Values estimated by a neural network for materials that may not exist (not simulated directly):

ML-r2SCAN predicts that EuRuCdH6 (europium ruthenium cadmium hydride) in F-43m, #216 has an effective mass (holes) of 21 m0.
ML-r2SCAN+rVV10 predicts that non-crystalline TiO2-Na2O (molar ratio 81:19) (remark: a learned potential made the glass) has a formation energy E_f of -3.1 eV atom⁻¹.
ML-r2SCAN predicts that SrCo2 in P6/mmm has a bulk modulus B0 of 62 GPa.
an ML model of the study of adsorption in HSE06+D4 (starting from r2SCAN's structures) predicts that the (110) facet of La2NiPt3P4 (lanthanum nickel platinum phosphide) in P-4m2, #115 has an energy of adsorption of CO from the D4-corrected HSE06 hybrid functional of -1.4 eV.
ML-r2SCAN+rVV10 predicts that non-crystalline Nb2O5-ZrO2 (molar ratio 50.4:49.6) (remark: a learned potential made the glass) has a formation energy E_f of -3.1 eV atom⁻¹.
ML-HSE06 gives Ca2NbN3 in Cmc21 an ε_inf of 4.9.
ML-r2SCAN+rVV10 predicts that non-crystalline Lu2O3-SiO2 (molar ratio 55:45) (remark: a learned potential made the glass) has a formation energy E_f of -3.5 eV atom⁻¹.
ML-r2SCAN predicts that Ge6Si5 in Cmmm has a modulus of elasticity in shear of 58 GPa.
ML-r2SCAN gives the amorphous HfO2–Sr3Au interface (remark: a learned potential made the glass; this method failed a lab check) an effective work function (EWF) of 3.2 eV.
ML-r2SCAN gives the ordered Ga0.25Al0.75Sb (210) surface in P-43m, #215 a surface energy per unit area of 0.8 J m-2.
ML-r2SCAN+rVV10 predicts that PdAuTi4 in P2/m has a ΔHf of -0.4 eV atom⁻¹.
ML-HSE06 predicts that HfTa2Te6 (hafnium tantalum telluride) in I4/mmm, #139 has a predicted band gap of 0.0 eV.
ML-r2SCAN predicts that Nd2Sm4Te3O15 in C2, #5 has an effective mass (holes) of 3.0 m0.
ML-r2SCAN predicts that W3Pb on amorphous SiO2 (remark: a learned potential made the glass; this method failed a lab check) has an effective work function (EWF) of 4.2 eV.
ML-r2SCAN gives the LaNi3/Ge (110) interface an interfacial energy γ of -0.9 J m-2.
ML-r2SCAN+rVV10 with HSE06 band edges gives monolayer SnS2 on TaS2 (remark: this method failed a lab check) a Schottky barrier to the conduction band of 1.1 eV.
ML-r2SCAN+rVV10 predicts that non-crystalline C86B14 (3.311 g/cc) (remark: a learned potential made the glass) has an E-modulus of 723 GPa.
ML-r2SCAN gives the intermetallic La3Y3Rh5Au (001) surface in Pmmm, #47 an electron work function of 2.9 eV.
ML-r2SCAN gives Sc4AlV2GaSi8 in P21/c a predicted band gap of 0.0 eV.
ML-r2SCAN predicts that Sc4MgC2Se in P-6m2, #187 has a predicted band gap of 0.0 eV.
ML-r2SCAN+rVV10 with HSE06 band edges gives Zn (0001) on top of γ-LiAlO2-type LiAlO2 (100) a Schottky barrier to the conduction band of 2.3 eV.
ML-r2SCAN+rVV10 gives the (001) surface of SrSi4B5 in Pmmm an electron work function of 2.9 eV.
ML-r2SCAN+rVV10 with HSE06 band edges predicts that Pnma HfSi(110) on F-43m AlSb(100), fit 4 (remark: this method failed a lab check) has a Schottky barrier to the conduction band of 1.1 eV.
ML-r2SCAN+rVV10 predicts that ordered HgI1.5Cl0.5 in P1, #1 (for T = 300 K) has an isotopically pure lattice thermal conductivity of 0.28 W/(m K).